Machine-learned estimates follow: all values approximate what the named method would give, and none is a calculation or measurement. Some random noise has been added.

Evaluating the total binding energy for a vacancy decorated with one Ga and three Mg on adjacent substitutional sites in silicon-I (remark: all defects neutral) with ML-estimated HSE06 gives 6.3 eV.
The ML-estimated HSE06 number for the capture energy (drop in energy on adding one neutral interstitial to the neutral cluster) of an extra ruthenium atom between lattice sites added to a vacancy with four Ge on neighbouring lattice sites in diamond cubic silicon (Fd-3m, no. 227) is 3.3 eV.
Q: What is the ML-estimated HSE06 attachment energy (one extra neutral interstitial joining a neutral cluster, positive if bound) for interstitial lithium added to the dopant-decorated vacancy Zn4V in Si? A: 0.9 eV.
Estimated binding energy (positive if they attract) (between neutral defects) for the tantalum-cobalt pair (Ta_Ge–Co_i) in α-germanium (ML-estimated HSE06): 1.3 eV.
ML-estimated HSE06 predicts the association energy (energy cost of separating the pair) for neutral pair from neutral constituents for a gold–iron defect pair (Au_{Ge}–Fe_{Ge}) in Ge to be 0.12 eV.
The ML-estimated HSE06 functional places the binding energy (positive if they attract) (between neutral defects) for a Pd_Si-Pt_Si pair in diamond cubic silicon (Fd-3m) at 0.3 eV.
[ML-estimated HSE06] The complex binding energy for neutral pair from neutral constituents (positive means attraction) for a pair made of interstitial manganese and vanadium on a lattice site in silicon-I is 1.9 eV.
Turning to Ni in an interstitial position complexed with Ru in an interstitial position (Niᵢ–Ruᵢ) in diamond cubic elemental silicon (Fd3̄m, No. 227), the ML-estimated HSE06 binding energy (positive if they attract) (between neutral defects) amounts to 1.1 eV.
Within ML-estimated HSE06, the binding energy (positive = bound) for neutral pair from neutral constituents for a Cl–Nb defect pair (Cl_{Ge}–Nbᵢ) in diamond-cubic germanium comes to 2.0 eV.
Entry for a complex of carbon on a lattice site and a molybdenum interstitial in germanium (Ge): ML-estimated HSE06 binding energy (positive if they attract) (between neutral defects) = 1.77 eV.
As for the Cu(Si)–Be(Ge) center in zincblende Si0.5Ge0.5 (long-range-ordered alloy), the pair binding energy (neutral pair from neutral constituents, positive means attraction) with ML-estimated HSE06 comes out at 0.7 eV.
Using ML-estimated HSE06, we find that the binding energy Eb (positive = bound) for neutral pair from neutral constituents for the complex formed by a substitutional nickel dopant and a substitutional ruthenium dopant (NiSi–RuSi) in elemental silicon (Si) is 0.2 eV.
Density functional theory with ML-estimated HSE06 puts the full dissociation energy (cost of separating the cluster into a vacancy and individual dopants, all neutral) for a cluster of one Al and one P substituted next to a vacancy in diamond cubic Si (Fd-3m) at 3.19 eV.
